Approximate values from a learned model for known or invented materials (not calculations):

When non-crystalline MgO–SnO2–PbO (83 mol% MgO, 11 mol% SnO2, 6 mol% PbO) is calculated with ML-r2SCAN+rVV10 (remark: a learned potential made the glass), the formation energy is -2.6 eV/atom. We ran ML-r2SCAN+rVV10 on amorphous Ta49La45Zr6 oxide (remark: a learned potential made the glass) and found that its formation energy is -3.5 eV/atom. When amorphous Zn84In16 oxide is calculated with ML-r2SCAN+rVV10 (remark: a learned potential made the glass), the formation energy is -1.6 eV/atom. When silicon-carbon-nitrogen-hydrogen glass (32 at.% Si, 14 at.% C, 3 at.% N and 51 at.% H, mass density 2.086 g cm⁻³) is calculated with ML-r2SCAN+rVV10 (remark: a learned potential made the glass), the formation energy is 0.0 eV/atom. We ran ML-r2SCAN+rVV10 on amorphous Fe85Si15 oxide (remark: a learned potential made the glass) and found that its formation energy is -2.2 eV/atom. When silicon barium zirconium oxynitride glass (Ba/(Si+Ba+Zr) = 0.12, Zr/(Si+Ba+Zr) = 0.05, N/(N+O) = 0.47) is calculated with ML-r2SCAN+rVV10 (remark: a learned potential made the glass), the formation energy is -2.1 eV/atom. We ran ML-r²SCAN on Ni₀.₃₂La₀.₁₅P₀.₅₃ glass (remark: a learned potential made the glass) and found that its formation energy is -0.7 eV/atom. We ran ML-r2SCAN+rVV10 on Sb₀.₃₃Te₀.₄₅Se₀.₂₂ glass (remark: a learned potential made the glass) and found that its formation energy is 0.0 eV/atom. When Si₀.₅₉Hf₀.₄₁O₂ glass is calculated with ML-r2SCAN+rVV10 (remark: a learned potential made the glass), the formation energy is -3.2 eV/atom. When Al₀.₅₂Hf₀.₃₅Y₀.₁₃O₁.₆₈ glass is calculated with ML-r2SCAN+rVV10 (remark: a learned potential made the glass), the formation energy is -3.5 eV/atom. We ran ML-r2SCAN+rVV10 on amorphous La81Sn14Ga5 oxide (remark: a learned potential made the glass) and found that its formation energy is -3.3 eV/atom. We ran ML-r2SCAN+rVV10 on W₀.₆₄Si₀.₃₆O₂.₆₄ glass (remark: a learned potential made the glass) and found that its formation energy is -2.4 eV/atom.